Output of a DFT surrogate for possibly hypothetical materials.

Calculations on Ca3TeO6 in R-3 with ML-r²SCAN (remark: without LO-TO splitting) yield a top zone-centre optical mode of 722 cm-1.

With ML-r²SCAN, we obtain for La7Pa2Be10Ni3 in F-43m (remark: without LO-TO splitting) a top zone-centre optical mode of 461 cm-1.

With ML-r2SCAN+U, we obtain for Zn2ScGaS5 in R3m, rhombohedral (remark: without LO-TO splitting) a top zone-centre optical mode of 417 cm-1.

Calculations on Sr3InCl3F6 in P6_3/m, hexagonal with ML-r²SCAN (remark: without LO-TO splitting) yield a top zone-centre optical mode of 454 cm-1.

With ML-r²SCAN, we obtain for Ag3Mg2NiO6 in C2/m, monoclinic (remark: without LO-TO splitting) a top zone-centre optical mode of 595 cm-1.

With ML-r2SCAN+rVV10, we obtain for Mg2Ca3TeSe4 in I-4m2, tetragonal (remark: without LO-TO splitting) a top zone-centre optical mode of 311 cm-1.

Calculations on RaBe2Ge2O7 in Pmn2_1, orthorhombic with ML-r²SCAN (remark: without LO-TO splitting) yield a top zone-centre optical mode of 962 cm-1.

With ML-r²SCAN, we obtain for Mg2RhPtO6 in R3, rhombohedral (remark: without LO-TO splitting) a top zone-centre optical mode of 655 cm-1.

With ML-r²SCAN, we obtain for MgZn3Mo4O16 in C222, orthorhombic (remark: without LO-TO splitting) a top zone-centre optical mode of 965 cm-1.

Calculations on Sc3V8GaAs6 in C2/m with ML-r²SCAN (remark: without LO-TO splitting) yield a top zone-centre optical mode of 339 cm-1.

With ML-r²SCAN, we obtain for LuCo3P2 in Pmmn, orthorhombic (remark: without LO-TO splitting) a top zone-centre optical mode of 447 cm-1.

Calculations on SrAl2Te4 in P4/nbm, tetragonal with ML-r2SCAN+rVV10 (remark: without LO-TO splitting) yield a top zone-centre optical mode of 371 cm-1.

With ML-r²SCAN, we obtain for Au2Ga2Se3S in C2, monoclinic (remark: without LO-TO splitting) a top zone-centre optical mode of 345 cm-1.

With ML-r2SCAN+U, we obtain for gallium antimonate (GaSbO4) in C2/m, monoclinic (remark: without LO-TO splitting) a top zone-centre optical mode of 813 cm-1.

Calculations on La2TiP2N6 in R-3m, rhombohedral with ML-r²SCAN (remark: without LO-TO splitting) yield a top zone-centre optical mode of 1000 cm-1.

Calculations on Sr2AlTaN4 in I-4 with ML-HSE06 (remark: without LO-TO splitting) yield a top zone-centre optical mode of 901 cm-1.

Calculations on Ca2PdZn4Ge3 in P-4m2, tetragonal with ML-r²SCAN (remark: without LO-TO splitting) yield a top zone-centre optical mode of 238 cm-1.

Calculations on SrGeSiS4 in Cc, monoclinic with ML-r2SCAN+rVV10 (remark: without LO-TO splitting) yield a top zone-centre optical mode of 572 cm-1.

With ML-r²SCAN, we obtain for lithium thioantimonite (Li3SbS3) in P2_1/c, monoclinic (remark: without LO-TO splitting) a top zone-centre optical mode of 422 cm-1.

With ML-r²SCAN, we obtain for KTlSeO4 in Cmcm, orthorhombic (remark: without LO-TO splitting) a top zone-centre optical mode of 880 cm-1.

Calculations on HfCrZn4 in F-43m, cubic with ML-r²SCAN (remark: without LO-TO splitting) yield a top zone-centre optical mode of 275 cm-1.

With ML-r²SCAN, we obtain for Ag2Se2O7 in C2/m (remark: without LO-TO splitting) a top zone-centre optical mode of 914 cm-1.

Calculations on Zn2Pt3O8 in C2/m, monoclinic with ML-r2SCAN+U (remark: without LO-TO splitting) yield a top zone-centre optical mode of 676 cm-1.

Calculations on yttrium metaborate (YB3O6) in P2_1/c, monoclinic with ML-r2SCAN+U (remark: without LO-TO splitting) yield a top zone-centre optical mode of 1324 cm-1.